Properties predicted by machine learning for real and hypothetical materials

[ML-DFT (r2SCAN)] LaPt on amorphous SiO2 (remark: a learned potential made the glass): work per unit area to separate the interface without relaxation = 1.87 J/m^2
[ML-DFT (r2SCAN)] In2Hf6N7 (space group P63/mmc), (0001) surface: workfunction = 3.66 eV
[ML-DFT (r2SCAN)] trigonal CsHTeO4 (space group #157): static dielectric constant = 6.6
[ML-DFT (r2SCAN)] monoclinic LaAl3SiC4(001) slab (space group #12): ionisation energy = 2.21 eV
[ML-DFT (r2SCAN)] Ta7Nb2 (space group P-3m1): Drude plasma energy ħΩ_p = 7.51 eV
[ML-r2SCAN+rVV10] Rh (111)/Pt2Si (101) interface (remark: this method failed a lab check): separation work = 3.37 J/m^2
[ML-r2SCAN with HSE06 band edges] CaSi/AlN (10-10) Schottky contact (remark: this method failed a lab check): electron barrier height = 2.22 eV
[ML-DFT (r2SCAN)] Pt, dilute Cr impurity: solution energy referenced to the solute's elemental chemical potential = -1.54 eV
[ML-r2SCAN+rVV10 with HSE06 band edges] NiTe2/ML WSi2N4 (remark: this method failed a lab check): electron barrier height = 1.59 eV
[ML-r2SCAN+rVV10] monoclinic CoGaAl2S6 (space group #15) (remark: without LO-TO splitting): ω_max(Γ) = 481 cm-1
[ML-r2SCAN+rVV10] triclinic MgGa2TeSe2S (space group #1): ΔHf = -0.86 eV atom⁻¹
[ML-r2SCAN+rVV10 with HSE06 band edges] cubic HfN (100) on an orthorhombic Si2N2O (010) substrate (remark: this method failed a lab check): electron barrier height = 3.46 eV
[ML-r2SCAN+rVV10] triclinic ordered Hf0.5Zr0.5I4(1-30) slab (space group #2): ionisation energy = 6.43 eV
[ML-r2SCAN with HSE06's shift] a-(GeO2)0.889(Al2O3)0.111 (remark: a learned potential made the glass; this method failed a lab check): predicted Tauc gap = 4.65 eV
[ML-DFT (r2SCAN)] rhombohedral C10H16N6O6 (space group #148), at 300 kelvin: kL (no isotope scattering) = 1.56 W m⁻¹ K⁻¹
[ML-hybrid DFT (HSE06)] a-Si0.68Sc0.32O1.528N0.208 (remark: a learned potential made the glass): predicted energy gap including band tails = 4.72 eV
[ML-DFT (r2SCAN)] tetragonal Tm5AgTe8 (space group #82) (remark: without LO-TO splitting): ω_max(Γ) = 149 cm-1
[ML-RPBE] RuO2 (space group Pa-3), (111) surface: E_ads(O) from RPBE = 1.82 eV
[ML-hybrid DFT (HSE06)] Rb8TlPb6BiO12 (space group R3): ΔHf = -1.16 eV atom⁻¹
[ML-r2SCAN+rVV10] rhombohedral Bi2Te3 (0001) covered by cubic Co (100) (remark: this method failed a lab check): ideal work of separation (W_sep) = 1.49 J/m^2
[an ML model of a dielectric-dependent hybrid + spin-orbit coupling] BaZrO3–Ba0.5Sr0.5Zr0.25Sn0.75O3 heterointerface on a (001) LaInO3 substrate (remark: this method failed a lab check): VBO (BaZrO3 − Ba0.5Sr0.5Zr0.25Sn0.75O3) = 0.14 eV
[ML-r2SCAN+U and HSE06] La2MnV2Ni2BiO14 (space group P-1): static dielectric constant = 17.6
[ML-r2SCAN, quasi-harmonic to first order] tetragonal Ra2Sr7V3H3O18 (space group #123): average linear CTE at room temperature (r2SCAN) = 16.3 ppm/K
[ML-DFT (r2SCAN)] cubic CoSb2 (space group #205): electron-phonon resistivity at 300 K = 38.3 μΩ·cm